Property summary for CsNdCdS3: ML-estimated band gap, 2.91 electronvolts. Property summary for EuCdSiSe4: ML-estimated forbidden gap, 2.40 electron volts.